Properties predicted by machine learning for materials that may not exist (not first-principles results):

crystal & space group & theory & E$_{form}$ [eV/atom] \\
\hline
SrIn$_{2}$Sn & P2$_{1}$/m, no. 11 & ML-DFT-r2SCAN & -0.44 \\
Ti2Tl2N & P63/mmc & ML-DFT-r2SCAN & -0.77 \\
V$_{2}$Ir$_{9}$Zn & P4/mmm, no. 123 & ML-DFT-r2SCAN & -0.37 \\
La$_{2}$PdPt$_{3}$P$_{4}$ & P-4m2, no. 115 & ML-DFT-r2SCAN & -1.16 \\
La$_{15}$Co$_{4}$Ni$_{2}$Ge$_{3}$ & R3, no. 146 & ML-DFT-r2SCAN & -0.28 \\
AgBi & I4/mmm, no. 139 & ML-r2SCAN+rVV10 & 0.13 \\
SrEu(MoN2)Cl2 & Cm & ML-DFT-r2SCAN & -1.69 \\
Cu$_{6}$MnTaTe$_{8}$ & P-4m2, no. 115 & ML-r2SCAN+rVV10 & -0.21 \\
Cu$_{3}$GaS$_{4}$ & I-42m, no. 121 & ML-DFT-r2SCAN & -0.53 \\
CaSc$_{3}$AlZn$_{10}$Ag & Pmmm, no. 47 & ML-DFT-r2SCAN & -0.31 \\
SrCo$_{3}$Si$_{2}$ & P6/mmm, no. 191 & ML-DFT-r2SCAN & -0.29 \\
SeH$_{4}$FeF$_{3}$ & P1, no. 1 & ML-r2SCAN+U+rVV10 & -1.21 \\